formula  space group  system  functional  result
Rb<sub>3</sub>Ta<sub>3</sub>O<sub>6</sub>(BO<sub>3</sub>)<sub>2</sub>  #189  at 300 K  ML-r²SCAN  lattice contribution to thermal conductivity in the isotopically pure limit 2.36 W m-1 K-1
Cs<sub>2</sub>Zn<sub>3</sub>SiAs<sub>4</sub>  #21  -  ML-r²SCAN  average LTC at room temperature excluding isotope scattering, from r2SCAN Boltzmann transport calculations 1.40 W m-1 K-1
Pb<sub>2</sub>(YO<sub>3</sub>)F  #176  at 300 K  ML-r²SCAN  lattice contribution to thermal conductivity in the isotopically pure limit 1.66 W m-1 K-1
BeS  F-43m  -  ML-r²SCAN  average LTC at room temperature excluding isotope scattering, from r2SCAN Boltzmann transport calculations 174 W m-1 K-1
CaBi<sub>2</sub>O<sub>6</sub>  #162  temperature: 300  ML-r²SCAN  average LTC at room temperature excluding isotope scattering, from r2SCAN Boltzmann transport calculations 6.8 W m-1 K-1
Y<sub>3</sub>Lu<sub>2</sub>B<sub>15</sub>O<sub>30</sub>  #122  -  ML-r²SCAN  average LTC at room temperature excluding isotope scattering, from r2SCAN Boltzmann transport calculations 3.5 W m-1 K-1
CaBiO2I  Cmcm  at 300 K  ML-r²SCAN  lattice contribution to thermal conductivity in the isotopically pure limit 3.07 W m-1 K-1
BeGa2SiHgP6  Cc  temperature: 300  ML-r²SCAN  average LTC at room temperature excluding isotope scattering, from r2SCAN Boltzmann transport calculations 8.2 W m-1 K-1
C<sub>14</sub>H<sub>11</sub>NO  #2  at 300 K  ML-r²SCAN  lattice contribution to thermal conductivity in the isotopically pure limit 1.79 W m-1 K-1
Ag<sub>2</sub>GaInSe<sub>4</sub>  #121  temperature: 300  ML-r2SCAN+rVV10  average LTC at room temperature excluding isotope scattering, from r2SCAN Boltzmann transport calculations 0.73 W m-1 K-1
chalcopyrite AgAlTe<sub>2</sub>  -  -  ML-r²SCAN  average LTC at room temperature excluding isotope scattering, from r2SCAN Boltzmann transport calculations 1.65 W m-1 K-1
rhombohedral Rb4Y3CeSe8  R-3m, no. 166  at 300 K  ML-r2SCAN+rVV10  lattice contribution to thermal conductivity in the isotopically pure limit 2.94 W m-1 K-1